ML-r²SCAN gives a-Fe67B26Cr7 (remark: a learned potential made the glass) a formation energy per atom of 0.04 eV per atom. ML-r²SCAN predicts that Y5ZnAg4PtAu2 (Cmmm) has a ħω_p (r²SCAN) of 3.66 eV. ML-r2SCAN+rVV10 predicts that Y2Tl6ZnAt2Br10F2 (P-1) has an effective hole mass of 1.40 m_e. ML-r²SCAN gives non-crystalline Si0.43N0.3H0.27 (2.210 g/cm3) (remark: a learned potential made the glass) a static relative permittivity of 7.9. ML-HSE06 predicts that CsErZnO3 (F-43m) has a high-frequency dielectric constant of 3.53. ML-r2SCAN+rVV10 gives the (112) surface of MnSe4 (C2/c) a specific surface energy of 0.26 J m-2. ML-r²SCAN gives amorphous SiO2/HfO2 with a mixed-oxide dipole layer (75% Th, 25% Ba) (remark: a learned potential made the glass; this method failed a lab check; the HfO2 is largely crystalline) a ΔVth of -0.715 V. ML-r2SCAN+rVV10 with HSE06 band edges predicts that Al3Sc(111) on Y2Si2O7(110) (thortveitite structure) has an n-type Schottky barrier height of 1.94 eV. ML-r²SCAN gives paired Ni-on-Fe and Fe-on-Ni antisites in Ta2FeNi3 (Pma2) (charge: 0) an energy required to interchange two atoms on nearby lattice sites of -0.06 eV. ML-rev-vdW-DF2 predicts that Ru3Ga (C2) has an estimated band gap of 0.00 eV. ML-HSE06 + SOC predicts that the In0.125Al0.375Ga0.5As/InGaP (31.25% In) heterojunction on a (001) GaAs substrate (remark: this method failed a lab check) has a valence band step from In0.3125Ga0.6875P to In0.125Al0.375Ga0.5As of 0.26 eV. ML-r2SCAN+D3 predicts that non-crystalline Se59Si21Ge20 (remark: a learned potential made the glass) has an estimated Eg (without band tails) of 1.96 eV. ML-RPBE gives the (100) surface of Ag2FeO4 (Fd-3m) a RPBE ΔE_ads(*H) of -1.37 eV. ML-HSE06 + SOC predicts that the GaSb/AlGaSb (6.25% Al) heterojunction on a (110) In0.75Al0.25As substrate (remark: this method failed a lab check) has a valence band step from Al0.0625Ga0.9375Sb to GaSb of 0.02 eV. ML-r²SCAN predicts that Sr2YGa5 (I4/mmm) has a plasma frequency of 4.33 eV. ML-r²SCAN predicts that Ba2Ta2O5N (Pmma) has a bulk modulus B0 of 190 GPa.